| Formula | Space group | Functional | Unscreened intraband plasma energy [eV] |
|---|---|---|---|
| cubic Ca1 Cu1 Ir1 Pt1 | #216 | ML-r²SCAN | 4.27 |
| orthorhombic Al2 Ba3 Ge2 Pd4 | #63 | ML-r²SCAN | 2.82 |
| orthorhombic Ir8 Mo3 Ni4 W1 | #44 | ML-r²SCAN | 3.76 |
| trigonal Cu2 In3 La19 Mg6 | #147 | ML-r²SCAN | 1.65 |
| tetragonal Mg3 Ni2 Pt1 | #123 | ML-r²SCAN | 6.03 |
| trigonal Ir3 Ni11 Ta1 Zn22 | #164 | ML-r²SCAN | 3.46 |
| rhombohedral Ca4 Cu1 Rh6 Y7 Zn9 | #166 | ML-r²SCAN | 3.19 |
| monoclinic Co1 La4 P1 S2 | #10 | ML-r2SCAN+rVV10 | 1.93 |
| tetragonal Au1 Zn4 | #87 | ML-r²SCAN | 8.54 |
| Ca2La2Zn3Ag3 | R3m | ML-r²SCAN | 3.25 |
| Ni4AuTe8 | F-43m | ML-r²SCAN | 3.20 |
| Ba2LaCu | P4mm | ML-r²SCAN | 2.34 |
| tetragonal Hf14 La4 Ni21 Pb3 | #139 | ML-r²SCAN | 2.82 |
| orthorhombic Ag2 Ga1 Pd5 | #55 | ML-r²SCAN | 4.28 |
| orthorhombic Al1 Zn1 Zr1 | #38 | ML-r²SCAN | 2.87 |
| monoclinic In1 Se4 Ta1 | #12 | ML-r2SCAN+rVV10 | 1.06 |
| tetragonal Cr1 Ni3 Pt12 | #123 | ML-r²SCAN | 5.39 |
| monoclinic Al3 Sr2 Zn1 | #8 | ML-r²SCAN | 3.35 |
| monoclinic Ta1 Ti1 W3 | #8 | ML-r²SCAN | 5.11 |
| hexagonal Cu2 La1 | #191 | ML-r²SCAN | 5.11 |
| Sc4PtAu3 | Pmm2 | ML-r²SCAN | 3.73 |
| hexagonal Cu1 Os1 Sc1 | #189 | ML-r²SCAN | 3.50 |
| trigonal Bi1 N2 Ni1 | #156 | ML-r²SCAN | 3.49 |
| FeCrSi | P-62m | ML-r²SCAN | 2.34 |
| tetragonal Ge1 Mg1 Pt6 | #123 | ML-r²SCAN | 4.30 |
| tetragonal Cr1 Si1 | #129 | ML-r²SCAN | 3.10 |
| tetragonal C4 Mo1 Ti4 | #87 | ML-r²SCAN | 3.77 |
| orthorhombic Dy1 Fe4 Te4 | #65 | ML-r2SCAN+rVV10 | 1.65 |
| orthorhombic In5 La4 Ni10 Sr6 | #63 | ML-r²SCAN | 2.07 |
| monoclinic Nb2 Ni1 Te6 | #12 | ML-r2SCAN+rVV10 | 2.04 |
| rhombohedral Ga1 La2 Pd9 | #166 | ML-r²SCAN | 2.73 |
| Al5Ga6Ag2Ir | P4/mmm | ML-r²SCAN | 5.96 |